Surrogate-model predictions

compound, theory, remark, work of separation [J/m²]
P42/mnm IrO2(101) on P63/mmc Nb2AlC(0001), ML-estimated r²SCAN+rVV10, -, 5.83
tetragonal zirconium silicon selenide (001) on a cubic platinum(100) substrate, ML-estimated r²SCAN+rVV10, -, 1.6
hexagonal zinc(0001) on a hexagonal LaGa2(0001) substrate, ML-estimated r²SCAN+rVV10, -, 1.97
rhombohedral Ba3Nb2O8(0001) on a cubic lead sulfide (100) substrate, ML-estimated r²SCAN+rVV10, -, 0.41
Fm-3m Rh(110) on Cmcm TiSi2(010), ML-estimated r²SCAN+rVV10, -, 5.24
orthorhombic magnesium dititanate (001) on an orthorhombic Rb2PtS2(013) substrate, ML-estimated r²SCAN+rVV10, -, 0.79
rhombohedral antimony(0001) on a cubic aluminum(110) substrate, ML-estimated r²SCAN+rVV10, -, 0.71
molybdenum(110) on ilmenite-type zinc metatitanate (0001), ML-estimated r²SCAN+rVV10, this method failed a lab check: a work of adhesion's change between two substrates, 1.6
cubic TiRu(111) on a trigonal titanium ditelluride (0001) substrate, ML-estimated r²SCAN+rVV10, -, 2
orthorhombic aluminum tantalate (010) on an orthorhombic disilicon dinitride oxide (010) substrate, ML-estimated r²SCAN+rVV10, -, 2.94
monoclinic niobium pentoxide (100) on a rhombohedral Sb2TeSe2(0001) substrate, ML-estimated r²SCAN+rVV10, -, 0.31
hexagonal zinc oxide (10-10) on a cubic magnesium selenide (100) substrate, ML-estimated r²SCAN+rVV10, -, 0.89
I4/mmm Y2BiO2(001) on Fm-3m SnTe(111), ML-estimated r²SCAN+rVV10, this method failed a lab check: work of separation, 1.99
cubic terbium arsenide (100) on a cubic Ti3AlC(110) substrate, ML-estimated r²SCAN+rVV10, -, 2.54
orthorhombic thallium fluoride (001) on a rhombohedral magnesium cyanamide (01-12) substrate, ML-estimated r²SCAN+rVV10, -, 0.44
hexagonal tantalum disilicide (10-10) on a cubic PdGa(100) substrate, ML-estimated r²SCAN+rVV10, -, 2.91